Properties predicted by machine learning for real and hypothetical materials.

When non-crystalline Ba0.51Zn0.31Si0.18Ox is calculated with ML-r2SCAN with HSE06's shift (remark: a learned potential made the glass; this method failed a lab check), the estimated Tauc gap is 3.87 eV. When BaSnV2O8 in C2/m is calculated with ML-r²SCAN, the hole mass is 2.61 m_e. When non-crystalline S0.46Se0.35As0.15Sb0.04 is calculated with ML-r2SCAN+D3 (remark: a learned potential made the glass), the formation energy is 0.04 eV/atom. When a dilute solid solution of barium in cobalt in P63/mmc is calculated with ML-r²SCAN, the heat of solution from its element is 5.78 eV. When the (01-18) facet of BiAsSe2 in R-3m is calculated with ML-r2SCAN+rVV10, the surface energy is 0.26 J/m². We ran ML-r2SCAN+rVV10 on MgSc2Te4 in Fd-3m (remark: without LO-TO splitting) and found that its highest zone-center phonon is 279 cm⁻¹. We ran ML-r²SCAN on the (11-23) facet of Co4Si3 in R3c and found that its work function is 4.77 eV. When the P_O defect in magnesium tantalate in Pbcn (at the allowed chemical potentials that minimize its formation energy) is calculated with ML-r2SCAN with HSE06 band edges (remark: further charges may be stable), the formation energy with Fermi level in mid gap is 2.56 eV. We ran ML-r²SCAN on a dilute solid solution of aluminum in alpha-tungsten and found that its heat of solution from its element is 0.02 eV. When non-crystalline Bi0.83Ti0.17Ox is calculated with ML-r2SCAN+rVV10 (remark: a learned potential made the glass), the density is 7.93 g/cm³. We ran ML-r²SCAN on the (100) surface of Hf3Si2 in P4/mbm and found that its work function is 3.71 eV. We ran ML-HSE06 on InBSe3 in P21 and found that its electronic permittivity is 6.27.